# A fitted model's guesses for real and hypothetical materials

With an ML model of the study of adsorption in HSE06+D4 (starting from r2SCAN's structures), we obtain for the (100) surface of MgHf2Pd9 (space group P4/mmm) an adsorption energy ΔE_N calculated with HSE06+D4 of -0.06 eV.
Calculations on CaSb2O7B2 (space group R-3c) with ML-DFT-r2SCAN yield an orientation-averaged linear expansion coefficient α(300 K) of 7.2 ppm/°C.
Calculations on R-3m La2GeI2(0001) on I-4 Cu2ZnSnS4(100) with ML-r2SCAN+rVV10 with HSE06 band edges yield a VBO (La2GeI2 relative to Cu2ZnSnS4) of 1.08 eV.
Calculations on N vacancy in WN2 (space group P63/mmc) with ML-DFT-HSE06 (remark: further charges may be stable) yield an acceptor level (0/−) above E_v of 0.87 eV.
Calculations on a neutral vacancy on the Ta sublattice (V_Ta) in Ti4TaN3 (space group P6_3/mmc) (Ta-rich chemical potentials) with ML-DFT-r2SCAN yield a defect formation energy of 2.48 eV.
Calculations on W3Pr2O12 (space group C2/c) with ML-DFT-r2SCAN (remark: without LO-TO splitting) yield an ω_max(Γ) of 969 cm-1.
Calculations on a crystalline VPt electrode on amorphous Al2O3, with 4.5 interfacial O atoms per nm² with ML-DFT-r2SCAN (remark: a learned potential made the glass; this method failed a lab check) yield a Φ_m,eff of 4.96 eV.
With ML-r2SCAN with HSE06 band edges, we obtain for Nb5Si3 on an α-Ga2O3(11-20) substrate (remark: this method failed a lab check) an n-type Schottky barrier of 0.48 eV.